Surrogate-model predictions

NbSi₂(101̄0)/cubic ZnS(110) by surrogate r2SCAN+rVV10 (remark: this method failed a lab check: work of separation) -> ideal work of separation 1.32 J/m²
MgTiO₃(101̄4)/cubic CuI(110) by surrogate r2SCAN+rVV10 -> ideal work of separation 0.41 J/m²